Approximate values: calculated results with some random noise added.

Turning to a complex of a C-site vacancy and P at the C position in 4H-silicon carbide (P6₃mc), the approximate HSE06 (+2/+1) CTL below the CBM amounts to about 2.4 eV.
For a complex of an O-site vacancy and a Si-on-Hf antisite defect in zircon-type hafnium silicate, we find the approximate HSE06 (+2/0) CTL below the CBM to be 3.10 eV.
If you need the (+4/+3) CTL below the CBM for a complex of an interstitial Cu atom and C at the O position in α-alumina (remark: C_O–Cu_i(+4) may not be converged; the host may rearrange around C_O–Cu_i(+3); a level of C_O–Cu_i may be missing), approximate HSE06 gives about 5.42 eV.
Density functional theory with approximate HSE06 puts the (0/-1) CTL below the CBM for a complex of a N-site vacancy and a B-site vacancy in h-boron nitride at about 3.19 eV.
For a Ga-site vacancy in gallium arsenide (remark: v_Ga can rearrange into a lower defect), the (-1/-2) CTL below the CBM expected from approximate HSE06 is 1.07 eV.
The approximate HSE06 prediction for the (0/-1) CTL below the CBM of a complex of a N-site vacancy and O at the N position in beta-silicon nitride is about 2.2 eV.
